- Hf6Zr4Si5 (P4/mbm), (301) surface: ML-DFT-r2SCAN WF 3.8 eV
- amorphous Sb79Y21 oxynitride with 32% N: ML-DFT-HSE06 (remark: a learned potential made the glass) predicted bandgap with tail states 2.8 eV
- LaPtNbO6 (Cmc2_1): ML-r²SCAN, quasi-harmonic to first order direction-averaged linear expansion coefficient αL(300 K) computed with the r2SCAN functional 5 ppm/K
- Cs2HfSe3 (P-1): ML-r²SCAN+rVV10 (remark: without LO-TO splitting) ω_max(Γ) 261 1/cm
- Sc4SnGe2S6O6 (C2/c): ML-DFT-HSE06 predicted energy band gap 2.7 eV
- NaRuF6 (101) (P-1), from the bulk band edges: ML-DFT-HSE06 VBM depth below vacuum 10.1 eV
- amorphous Hf65O29Si6 oxide: ML-DFT-r2SCAN (remark: a learned potential made the glass) static k value 16
- TlCu3O2 (I4/mmm): ML-r²SCAN+U, with HSE06's ε∞ static k value 13
- CaYSc3SeO10 (P-1): ML-DFT-HSE06 predicted energy band gap 4.3 eV
- amorphous SiO2/HfO2 stack with a layer of vanadium oxide at a cation areal density of 3.6×10¹⁴ cm⁻²: ML-DFT-r2SCAN (remark: a learned potential made the glass; this method failed a lab check; the HfO2 is largely crystalline) ΔVth -0.23 V
- MgTiO3 (R-3), N on O's site: ML-r²SCAN with HSE06 band edges (remark: further charges may be stable) (-/0) charge transition level above the VBM 2.2 eV
- film of fcc Zn(111) on hexagonal La(0001): ML-r²SCAN+rVV10 (remark: this method failed a lab check) work of interfacial separation 2.2 J m-2